Surrogate-model predictions

formula & functional & remark & work of separation [J/m²] \\
\hline
KAlF4 (001) (P4/mbm) covered by SrPd2 (100) (Fd-3m) & ML-r2SCAN+rVV10 & this method failed a lab check: work of separation & 0.8 \\
Fd-3m LaNi2(111) on P6/mmm SrPd5(11-21) & ML-r2SCAN+rVV10 & - & 3 \\
KCuO2 (110) (Cmcm) covered by Mg (0001) (P63/mmc) & ML-r2SCAN+rVV10 & this method failed a lab check: work of separation & 2.5 \\
Ag (100) (Fm-3m) covered by LaMg (110) (Pm-3m) & ML-r2SCAN+rVV10 & - & 2.1 \\
CdZnTe2 (112) (P-4m2) [zincblende (110)] covered by FeSi (110) (P213) & ML-r2SCAN+rVV10 & - & 1.4 \\
I4/mmm Ca4As2O(001) on Pm-3m PbTiO3(100) & ML-r2SCAN+rVV10 & - & 1.1 \\
P6/mmm YCu5(10-10) on Fm-3m PbF2(111) & ML-r2SCAN+rVV10 & this method failed a lab check: work of separation & 1.4 \\
BeS (110) (F-43m) covered by Ti (10-10) (P63/mmc) & ML-r2SCAN+rVV10 & this method failed a lab check: work of separation & 2.1 \\
SbI3 (0001) (R-3) covered by Mo (110) (Im-3m) & ML-r2SCAN+rVV10 & this method failed a lab check: work of separation & 1.7 \\
Fe3Si (110) (Fm-3m) covered by Mo2GaC (0001) (P63/mmc) & ML-r2SCAN+rVV10 & - & 5.2 \\
Ga (100) (Cmce) covered by TaN (100) (Fm-3m) & ML-r2SCAN+rVV10 & - & 1.6 \\
Pm-3m SmRh(100) on P63/m Nb3Se4(10-10) & ML-r2SCAN+rVV10 & - & 2.5 \\
Ni2B (110) (I4/mcm) covered by Zr2Ni (211) (I4/mcm) & ML-r2SCAN+rVV10 & - & 4.8 \\
Mo3Ga (100) (Pm-3n) covered by TiN (100) (Fm-3m) & ML-r2SCAN+rVV10 & - & 2.7 \\
GeS (100) (Pnma) covered by Sr3GaN3 (0001) (P63/m) & ML-r2SCAN+rVV10 & - & 0.8 \\
AlO2H (100) (Pnma) covered by BiInO3 (100) (Pna21) & ML-r2SCAN+rVV10 & - & 1 \\